A fitted model's guesses for known or invented materials (not calculations).

TlTi5Se8 (space group C2/m) by ML-DFT-r2SCAN → interband part of Im ε(ω) at a photon energy of 0.5 eV 24.9
SiGePt2 (space group Cmcm) by ML-DFT-r2SCAN → worst-axis ρ0λ 21.7 ×10⁻¹⁶ Ω m²